Estimated by a model fitted to DFT

estimated HSE06 run on MgO [Fm-3m], As substituting for Mg next to an O atom at an interstitial site (remark: shallow levels aren't counted) finished: position of the +3/+2 level above the VBM = 1.89 eV
ML-HSE06 run on monoclinic hafnium oxide [P2_1/c, #14], complex formed by vanadium at an interstitial site and a Ta-on-Hf substitution finished: pair binding energy for neutral pair from neutral constituents (positive = bound) = 0.65 eV
ML-predicted HSE06 run on 4H-SiC [P63mc], O_i defect immediately neighbouring As substituting for C finished: complex binding energy, As_C(+1) + O_i(0) → As_C–O_i(+1) = -0.13 eV
ML-estimated HSE run on InGaZnO4 [P2/m], vanadium migration by the interstitial mechanism, ordered crystalline, charge +5 finished: migration barrier = 1.64 eV
estimated HSE06 run on ZnTe, H_i in charge state +1, zinc-blende finished: activation energy for migration = 0.57 eV
surrogate r2SCAN run on HfSiO4, Pd in interstitial configuration, q = +1, zircon-type finished: long-range migration barrier = 0.4 eV
ML-HSE06 run on silicon, substitutional Cl on the Si site and Fe at an interstitial site side by side (remark: shallow levels aren't counted) finished: transition level above valence band (+2/+1) = 0.36 eV
ML-estimated r2SCAN run on TaC [Fm-3m], vacancy-mediated lanthanum diffusion, rock-salt, on Ta's site, paired with a vacancy of Ta finished: migration energy = 4.88 eV
estimated HSE06 run on beta-Si3N4 [P63/m], Hf on the Si site paired with a vacant N site finished: binding energy in the neutral charge state = 1.78 eV
ML-HSE06 run on tetragonal SrTiO3, boron substituting for strontium next to silicon substituting for titanium finished: charge-neutral pair binding energy = 0.02 eV
ML-HSE06 run on zinc-blende SiGe, nearest-neighbor pair of an Y_Si substitution and a P_Si substitution, an ordered alloy finished: binding energy (positive if they attract) (Fermi level at mid-gap) = 0.41 eV
ML-predicted HSE06 run on β-Ga2O3 [C2/m], substitutional calcium on the gallium sublattice paired with molybdenum at a gallium site (remark: shallow levels aren't counted) finished: transition level above valence band (0/-1) = 3.61 eV
ML-r2SCAN run on WS2, Cr on interstitial sites, q = +1, bulk 2H finished: migration barrier = 0.81 eV
estimated HSE06 run on m-ZrO2, magnesium atom occupying a zirconium site paired with a nitrogen atom at an interstitial site (remark: shallow levels aren't counted) finished: transition level below conduction band (-1/-3) = 2.01 eV
surrogate HSE06 run on Hf0.5Zr0.5O2 in hafnia's polar orthorhombic form, with Hf and Zr in alternate (001) planes, nearest-neighbour configuration of an extra Mn atom between lattice sites and substitutional Ga on the Hf site finished: charge-conserving binding energy for Ga_Hf(0) + Mn_i(+5) → Ga_Hf–Mn_i(+5) = 1.65 eV
surrogate HSE06 run on rhombohedral LaAlO3 [R-3c], S on O's site next to interstitial H (remark: shallow levels aren't counted) finished: energy of the +7/+5 transition above the valence band top = 0.37 eV
ML-estimated r2SCAN run on BeO [P63mc], Hf migration by the interstitial mechanism, wurtzite, charge +2 finished: diffusion barrier = 1.7 eV
estimated HSE06 run on bixbyite In2O3 [Ia-3], Fe atom at an interstitial site beside P in place of one O atom (remark: shallow levels aren't counted) finished: +3/+2 charge-state transition energy above the VBM = 1.29 eV
ML-predicted HSE06 run on zinc-blende InP [F-43m], Ga occupying one P site and Ta substituting for In on neighbouring sites finished: binding energy (positive if they attract) (Fermi level at mid-gap) = 1.24 eV
estimated HSE06 run on alpha-GaN, Si on Ga's site next to interstitial Ni finished: charge-conserving binding energy for Si_Ga(+1) + Ni_i(+2) → Si_Ga–Ni_i(+3) = -1.25 eV
ML-HSE06 run on hexagonal La2O3, Mn at an interstitial site next to one Re atom in place of a host La atom (remark: shallow levels aren't counted) finished: transition level below conduction band (+1/0) = 1.54 eV
estimated HSE06 run on CuAu-I ordered InGaAs2 [P-4m2], single Zr atom replacing In in the first coordination shell of Ti substituting for In, an ordered alloy finished: equilibrium binding energy at the conduction band's bottom = -0.27 eV
ML-predicted HSE06 run on AlN, +2 state of S on interstitial sites, wurtzite finished: migration barrier = 1.77 eV
estimated HSE06 run on bixbyite Y2O3, Mn-on-Y substitution immediately neighbouring one Ga atom in place of a host Y atom (remark: shallow levels aren't counted) finished: 0/-1 level below the conduction band minimum = 3.02 eV